Surrogate-model predictions

{"formula": "wurtzite GaN", "case": "La-on-Ga substitution in the first coordination shell of As occupying one N site", "xc": "surrogate HSE06", "binding energy (positive if they attract) (As_N(+1) + La_Ga(0) → As_N–La_Ga(+1)) [eV]": 0.08}
{"formula": "monoclinic HfO2", "case": "Cd_Hf-Te_O complex", "xc": "ML-HSE06", "fixed-charge binding energy for Cd_Hf(-2) + Te_O(+2) → Cd_Hf–Te_O(0) [eV]": 2.17}
{"formula": "α-quartz SiO2", "case": "complex of Be at a Si site and Ge in place of one Si atom", "xc": "ML-estimated HSE06", "energy lowering upon pairing, Be_Si(-1) + Ge_Si(0) → Be_Si–Ge_Si(-1) [eV]": 0.15}
{"formula": "diamond cubic Si", "sg": "Fd-3m", "case": "Co atom at an interstitial site beside a V_Si vacancy", "xc": "ML-estimated HSE06", "binding energy (positive if they attract) (between neutral defects) [eV]": 2.11}
{"formula": "4H-SiC", "case": "first-neighbour pair formed by Al occupying one C site and one F atom in an interstitial position", "xc": "ML-estimated HSE06", "binding energy (positive if they attract) (Al_C(+1) + F_i(-1) → Al_C–F_i(0)) [eV]": 1.82}
{"formula": "zinc-blende InP", "sg": "F-43m", "case": "Ga at a P site next to W substituting for In", "xc": "surrogate HSE06", "stabilization energy of the pair in Ga_P(+1) + W_In(+2) → Ga_P–W_In(+3) [eV]": 0.95}
{"formula": "MgO", "sg": "Fm-3m", "case": "single C interstitial directly beside interstitial Mg", "xc": "ML-HSE06", "fixed-charge binding energy (q = +2) [eV]": 0.92}
{"formula": "corundum (Al2O3)", "case": "substitutional Cd on the Al sublattice beside a C_Al substitution", "xc": "ML-estimated HSE06", "binding energy (positive if they attract) (C_Al(-1) + Cd_Al(-1) → C_Al–Cd_Al(-2)) [eV]": 0.17}
{"formula": "wurtzite AlN", "case": "Li on Al's site next to interstitial C", "xc": "surrogate HSE06", "energy lowering upon pairing, Li_Al(-1) + C_i(+1) → Li_Al–C_i(0) [eV]": 3.63}
{"formula": "BN", "sg": "F-43m", "case": "Nb on B's site next to S on N's site", "xc": "ML-HSE06", "binding energy of the neutral pair [eV]": 1.98}
{"formula": "bixbyite In2O3", "case": "complex of Mg at an In site and S at an O site", "xc": "estimated HSE06", "neutral binding energy [eV]": 1.2}
{"formula": "monoclinic ZrO2", "sg": "P21/c", "case": "complex of Be replacing a Zr atom and a F_O substitution", "xc": "ML-estimated HSE06", "binding energy for all-neutral constituents [eV]": 4.31}